Estimated by a model fitted to DFT

Task: estimate the ML-r2SCAN result for In interstitial, q = +1 in 4H-SiC.
Answer: energy barrier for diffusion (excluding formation) 2.21 eV

Task: estimate the ML-estimated r2SCAN result for Ta(i), q = +3 in BeO in P63mc (wurtzite).
Answer: rate-limiting migration barrier 2.28 eV

Q: What does estimated r2SCAN give for the +3 state of N substituting O and migrating via a O vacancy in HfO2 in Pca21 (polar orthorhombic)?
A: The rate-limiting migration barrier is 1.09 eV.

Q: What does estimated r2SCAN give for vacancy-assisted C on As sites (with V_As) in the 0 charge state in AlAs in F-43m (zinc-blende)?
A: The migration barrier is 2.55 eV.

Task: estimate the estimated r2SCAN result for Hf_Si with a neighbouring V_Si in C54 TiSi2.
Answer: rate-limiting migration barrier 1.62 eV

Q: What does ML-r2SCAN give for W migration by the vacancy mechanism in TiC in Fm-3m (rock-salt, on Ti's site, paired with a vacancy of Ti)?
A: The kinetic barrier to long-range diffusion is 5.52 eV.

Task: estimate the ML-r2SCAN result for interstitial Mo [+6] in Ga2O3 in C2/m (β-phase).
Answer: long-range migration barrier 1.99 eV

Q: What does surrogate r2SCAN give for the interstitial Te atom with charge -2 in SiO2 in P3221 (α-quartz)?
A: The activation energy for migration is 0.54 eV.

Task: estimate the surrogate r2SCAN result for Si-site Sn with an adjacent Si vacancy in NiSi2 (fluorite-type).
Answer: kinetic barrier to long-range diffusion 1.83 eV

Task: estimate the surrogate r2SCAN result for mobile interstitial Co, q = +2 in ZnSe (zinc-blende).
Answer: energy barrier for diffusion (excluding formation) 0.41 eV

Q: What does surrogate r2SCAN give for Fe(i) in charge state +2 in ZnTe in F-43m (zinc-blende)?
A: The migration barrier is 0.55 eV.

Task: estimate the ML-r2SCAN result for interstitially diffusing Si in the -2 charge state in Ge in Fd-3m (diamond-cubic).
Answer: hopping barrier for long-range diffusion 0.75 eV

Task: estimate the surrogate HSE06 result for the interstitial Hf atom with charge +1 in BAs in F-43m (zinc-blende).
Answer: energy barrier for diffusion (excluding formation) 2.82 eV

Q: What does ML-estimated r2SCAN give for interstitial Bi with charge +1 in TiO2 in P42/mnm (rutile)?
A: The migration energy is 1.3 eV.

Task: estimate the surrogate r2SCAN result for interstitially diffusing S, q = -2 in wurtzite ZnO.
Answer: migration barrier 1.03 eV

Task: estimate the estimated r2SCAN result for Ba_i in the +2 charge state in GeO2 in P42/mnm (rutile).
Answer: hopping barrier for long-range diffusion 1.73 eV